Compound  Symmetry  System  Theory  Result
Ba₃RaMg₂O₆  P1̄  -  ML-r2SCAN shifted to the HSE06 gap  birefringence (λ = 589 nm) 0.027
YAu₆Pt₂  C2/m  -  ML-r2SCAN  DOS at the Fermi level 0.314 per eV per atom
CsLa2RbSe4  Cmcm  at 300 K  ML-r2SCAN+rVV10  % of heat-carrying phonon scattering from 4ph processes 11.2
Cs6SeCl4  R-3c  -  ML-r2SCAN+rVV10  heat of formation with spin-orbit effects included -2.02 eV per atom
Hf₃ZnAl₃  C2/m  neutral vacancy on the hafnium sublattice, at the Hf-rich extreme  ML-r2SCAN  change in total magnetic moment 0.00 Bohr magnetons
MnSO₄·H₂O  C2/c  T = 300 K  ML-r2SCAN+U  cutoff frequency for 90% of the phonon heat transport 171 cm-1
TiTaGe  Pnma  -  ML-r2SCAN  transverse speed of sound 3.05 km s⁻¹
LaBiO₂Te  P2₁/m  T = 300 K  ML-r2SCAN  lattice thermal conductivity at a grain size of 100 nm 2.01 W/mK
SrW₂O₆  C2/m  -  ML-r2SCAN+U and HSE06  infrared intensity sum 8198 km/mol
iodyl fluoride  Cc  -  ML-r2SCAN  predicted spin-orbit-corrected direct band-gap energy 3.44 eV
PtPdZn₂  P4/mmm  -  ML-r2SCAN  average interband contribution to Im(ε) in the 800–2500 nm range 14.7
Ni6Bi2C  P4/mmm  -  ML-r2SCAN  transport spin polarization 18 %